* Nb2PdSi2 (C2/m): ML-r²SCAN Im ε_inter at ħω = 2 eV 21.9
* Er3NiAl3Nb2 (P-62m): ML-r²SCAN Im ε_inter at ħω = 2 eV 22.7
* LaMgAu2Si2 (P-3m1, No. 164): ML-r²SCAN Im ε_inter at ħω = 2 eV 14.5
* Sc3Au2Ag3 (P-62m, No. 189): ML-r²SCAN Im ε_inter at ħω = 2 eV 14.0
* Cu2Zn3 (Fdd2): ML-r²SCAN Im ε_inter at ħω = 2 eV 29.2
* Y2NiAg (P2_1/m, No. 11): ML-r²SCAN Im ε_inter at ħω = 2 eV 15.3
* V4Al41 (F-43m, No. 216): ML-r²SCAN Im ε_inter at ħω = 2 eV 37.7
* Sc6Te2Se (C2/m): ML-r²SCAN Im ε_inter at ħω = 2 eV 13.8